README: all listed values are machine-learned estimates of what the stated method would give and should not be cited as calculations or measurements. Some random noise has been added.

The interfacial segregation energy (energy at the preferred interface site, taking the semiconductor interior as zero) that ML-predicted r2SCAN assigns to the Li_i defect at the Si (100) face beneath a layer of Na (remark: an idealized interface) is about -0.38 eV.
With exchange and correlation described by ML-predicted r2SCAN, the segregation energy for interstitial Ag at the HfGe (FeB type)/Ge (110) interface (remark: an idealized interface) is -1.5 eV.
The table lists the ML-predicted r2SCAN segregation energy (dopant energy at the best interface site minus that inside the semiconductor) for a substitutional Te atom at the buried interface of ScB2-covered Si (100) (remark: an idealized interface) as -1.99 eV.
Modelling F at an interstitial site sitting between the Er film and the SiGe (100) surface (remark: an idealized interface) with ML-predicted r2SCAN, one finds that the bulk-to-interface transfer energy (dopant energy at the best interface site minus that in the semiconductor) is -4.3 eV.
At the ML-predicted r2SCAN level, the minimum segregation energy (interface minus semiconductor interior, at the most favourable site) for a substitutional As atom sitting between the TiN (rock salt) film and the Si (110) surface (remark: an idealized interface) is -1.4 eV.
This section concerns the Al_i defect located at the Si (100)/Ta0.7La0.3O2.2 boundary (remark: an idealized interface; a learned potential made the glass), whose interfacial dopant segregation energy in ML-predicted r2SCAN is -2.63 eV.
For a system consisting of an interface between V3Si (A15) and SiGe (100) containing substitutional As on the Si site (remark: an idealized interface), the ML-predicted r2SCAN dopant segregation energy (positive if the dopant prefers the semiconductor interior to every interface site) is -1.3 eV.
For a single N atom replacing Si at an interface site in the RhSi/Si (110) stack (remark: an idealized interface), we find the ML-predicted r2SCAN best-site segregation energy to be -2.18 eV.
The value we adopt for the ML-predicted r2SCAN solute segregation energy (energy with the dopant at its preferred interface site less that with it in the semiconductor) of Au at an interstitial site at the Si (100) face beneath a layer of HfO2 (remark: an idealized interface; a learned potential made the glass) is -1.18 eV.
If ML-predicted r2SCAN is used for NbGe2 on Si (110) with substitutional Ga on the Si site at the interface (remark: an idealized interface), the resulting interfacial segregation energy is -0.9 eV.
Based on ML-predicted r2SCAN, the segregation energy (final minus initial energy as the dopant leaves the semiconductor interior for the best interface site) for one B atom in an interstitial position at the Pb/Si (111) interface (remark: an idealized interface) is estimated at -1.8 eV.
In ML-predicted r2SCAN, the segregation energy per dopant atom associated with the B interstitial at the interface of SnO2 on Si (100) (remark: an idealized interface; a learned potential made the glass) is -3.9 eV.
Property: interfacial segregation energy (energy at the preferred interface site, taking the semiconductor interior as zero); system: the Yb3Si5 (AlB2 type with ordered vacancies)/SiGe (100) interface with the As_Si substitutional defect (remark: an idealized interface); ML-predicted r2SCAN value: -1.47 eV.
